# Output of a DFT surrogate for known or invented materials (not calculations)

ML-HSE run on KIn3Sb3PI4O10 (space group P1) finished: estimated band gap = 2.7 eV
ML-HSE06+D3 run on TlO2 (space group P-31m) finished: estimated band gap = 0.3 eV
ML-GW (G0W0 from r2SCAN) run on Al₃In₅Ga₂N₁₀ (space group R3) finished: estimated band gap = 2.2 eV
ML-HSE run on CrNb₃(AsO₄)₆ (space group R3) finished: estimated band gap = 4.1 eV
ML-HSE run on CaSbF₅ (space group Pbcm) finished: estimated band gap = 6.1 eV
ML-G0W0 with spin-orbit coupling run on SrAg₂SiS₄ (space group I222) finished: estimated band gap = 2.0 eV
ML-DD-RSH-CAM with spin-orbit coupling run on Ag₂CdSnSeS₃ (space group Pc) finished: estimated band gap = 1.8 eV
ML-HSEsol run on Sr₂Zn₂TeSe₃ (space group C2) finished: estimated band gap = 2.4 eV
ML-HSE run on Rb₂UI₂Br₄ (space group I4/mmm) finished: estimated band gap = 3.0 eV
ML-HSE run on Tl2CuSe6 (space group I-4m2) finished: estimated band gap = 0.0 eV
ML-HSE run on Sr₂SnN (space group Cmmm) finished: estimated band gap = 0.0 eV
ML-HSE run on Mg₁₂AlNi₃Ag₉ (space group R3̄m) finished: estimated band gap = 0.0 eV
ML-HSE run on Cs₂Pb₂Se₃ (space group C2/c) finished: estimated band gap = 1.7 eV
ML-HSE run on Eu₃MnGe₂Se₇ (space group Pm3̄m) finished: estimated band gap = 0.0 eV
ML-G0W0 with spin-orbit coupling run on AgBiW₂O₈ (silver bismuth tungstate) (space group I4̄) finished: estimated band gap = 3.7 eV
ML-HSE run on Cs₂MnIn₂Cl₆ (space group P1̄) finished: estimated band gap = 3.5 eV